Estimates from a network trained on simulations for real and hypothetical materials (not first-principles results).

crystal	symmetry	case	method	workfunction [eV]
tetragonal SrB<sub>6</sub>C(111) surface	P4/mmm, no. 123	-	ML-r2SCAN meta-GGA	3.93
hexagonal Sr<sub>5</sub>PtPb<sub>3</sub>(10-11) surface	P6<sub>3</sub>/mcm, no. 193	-	ML-GGA-PBEsol	2.79
Pt6NiAu	Pm-3	(321) surface	ML-GGA-PBEsol	5.43
tetragonal MgAg<sub>5</sub>Sb(113) surface	P4/mmm, no. 123	-	ML-r2SCAN meta-GGA	4.31
Ni14Ge8PdPt	R-3m	(0001) surface	ML-r2SCAN meta-GGA	4.65
orthorhombic TiV<sub>12</sub>SiSn<sub>5</sub>(010) surface	Pmmm, no. 47	-	ML-DFT-LDA	4.60
CrNi3Ir	Cm	(20-3) surface	ML-r2SCAN meta-GGA	4.77
tetragonal HoOs<sub>2</sub>Si<sub>2</sub>(001) surface	I4/mmm, no. 139	-	ML-r2SCAN meta-GGA	2.62